ML-GGA-PBEsol gives Ta5VW6 (space group Immm, orthorhombic) a ΔHf of -0.05 eV per atom.
ML-vdW-DF3-opt2 gives TmTa7AgS15 (space group C2/c, monoclinic) (remark: 4f levels left out) an estimated band-gap energy of 0.00 eV.
ML-RPBE predicts that the NaYMgCl6 (11-23) surface (space group P-31c, trigonal) has a ΔE_HCOO* (RPBE) of 0.27 eV.
ML-r2SCAN with HSE06 band edges gives a ScAs contact on 3C-SiC(110) (remark: this method failed a lab check) an Ec − EF at the interface of 0.62 eV.
ML-r²SCAN predicts that Y3Ga8 (space group Immm) has an ωp of 4.01 eV.
ML-r²SCAN predicts that the (001) surface of Sn(SO4)2 (space group C2/m) (from the bulk band edges) has an ionisation energy of 9.13 eV.
ML-r²SCAN gives Y3ZnAl3Ge2 (space group P-62m, hexagonal) a G-modulus of 54 GPa.
ML-r²SCAN gives Y4Rh4In (space group C2/m, monoclinic) a G-modulus of 28.6 GPa.
ML-r²SCAN gives La4Ir3 (space group I-43d) an ωp of 2.49 eV.
an ML model of a dielectric-dependent hybrid + SOC gives the β-Al0.5Ga1.5O3/β-Al1.25In0.25Ga0.5O3 heterojunction on β-Al1.25In0.5Ga0.25O3(010) (remark: this method failed a lab check) a conduction band offset of β-Al1.25In0.25Ga0.5O3 with respect to β-Al0.5Ga1.5O3 of 0.27 eV.
ML-r2SCAN+rVV10 with HSE06 band edges gives P-3m1 La2O2Se(01-11) on P63/mmc WSe2(0001) a valence band offset of La2O2Se with respect to WSe2 of -0.11 eV.
ML-HSE gives Rb2NaYF6 (space group Fm-3m, cubic) an estimated band-gap energy of 9.01 eV.